Machine-learning estimates for materials that may not exist

When Si (110) covered by PtBi$_{2}$, with interfacial In is calculated with ML-r²SCAN with HSE06 band edges (remark: this method failed a lab check), the n-SBH is 0.70 eV.
When V3Si on AlGaN2(0001) is calculated with ML-r²SCAN with HSE06 band edges (remark: this method failed a lab check), the n-SBH is 0.87 eV.
We ran ML-r²SCAN with HSE06 band edges on InGaAs$_{2}$ (110) covered by ZrH (remark: this method failed a lab check) and found that its n-SBH is -0.14 eV.
We ran ML-r²SCAN with HSE06 band edges on O-terminated diamond (100) covered by YAu (remark: this method failed a lab check) and found that its n-SBH is 4.21 eV.
We ran ML-r²SCAN with HSE06 band edges on AlAs (110) covered by YH$_{2}$ (remark: this method failed a lab check) and found that its n-SBH is 0.60 eV.
When SiGe (110) covered by TiTe is calculated with ML-r²SCAN with HSE06 band edges (remark: this method failed a lab check), the n-SBH is 0.61 eV.
We ran ML-r²SCAN with HSE06 band edges on CdTe (001) covered by Mo$_{3}$Ga (remark: this method failed a lab check) and found that its n-SBH is 0.53 eV.
We ran ML-r²SCAN with HSE06 band edges on diamond (110) covered by LaZn$_{4}$ (remark: this method failed a lab check) and found that its n-SBH is 4.14 eV.
We ran ML-r²SCAN with HSE06 band edges on ZnO (10$\bar{1}$0) covered by RhIn (remark: this method failed a lab check) and found that its n-SBH is 0.08 eV.
When 6H-SiC (0001) covered by AuGa is calculated with ML-r²SCAN with HSE06 band edges (remark: this method failed a lab check), the n-SBH is 1.25 eV.
We ran ML-r²SCAN with HSE06 band edges on diamond (100) covered by Be$_{5}$Au (remark: this method failed a lab check) and found that its n-SBH is 4.46 eV.
When VPt2 on 3C-SiC(110) is calculated with ML-r²SCAN with HSE06 band edges (remark: this method failed a lab check), the n-SBH is 0.68 eV.
We ran ML-r²SCAN with HSE06 band edges on Ti3Au on AlN(0001) (remark: this method failed a lab check) and found that its n-SBH is 2.63 eV.
When AlN (0001) covered by Mn$_{2}$Ga$_{5}$ is calculated with ML-r²SCAN with HSE06 band edges (remark: this method failed a lab check), the n-SBH is 2.40 eV.
We ran ML-r²SCAN with HSE06 band edges on GaN (0001) covered by V$_{2}$H (remark: this method failed a lab check) and found that its n-SBH is 0.67 eV.
When VIr3 on c-BN(001) is calculated with ML-r²SCAN with HSE06 band edges (remark: this method failed a lab check), the n-SBH is 3.56 eV.
When AlSb (110) covered by VPt$_{2}$ is calculated with ML-r²SCAN with HSE06 band edges (remark: this method failed a lab check), the n-SBH is 1.02 eV.
When AlN (000$\bar{1}$) covered by Zr$_{3}$In is calculated with ML-r²SCAN with HSE06 band edges (remark: this method failed a lab check), the n-SBH is 0.69 eV.
When ZnTe (001) covered by TaRh$_{3}$ is calculated with ML-r²SCAN with HSE06 band edges (remark: this method failed a lab check), the n-SBH is 1.43 eV.
When SiGe (100) covered by Be is calculated with ML-r²SCAN with HSE06 band edges (remark: this method failed a lab check), the n-SBH is 0.66 eV.
We ran ML-r²SCAN with HSE06 band edges on Zr3Ga2 on diamond(001) (remark: this method failed a lab check) and found that its n-SBH is 3.94 eV.
When ZnO (10$\bar{1}$0) covered by ZrGa$_{2}$ is calculated with ML-r²SCAN with HSE06 band edges (remark: this method failed a lab check), the n-SBH is -0.37 eV.
When ErPt3 on Si(110), with segregated Pd is calculated with ML-r²SCAN with HSE06 band edges (remark: this method failed a lab check; 4f levels left out), the n-SBH is 0.70 eV.
We ran ML-r²SCAN with HSE06 band edges on ZnO (10$\bar{1}$0) covered by CaGe (remark: this method failed a lab check) and found that its n-SBH is -0.33 eV.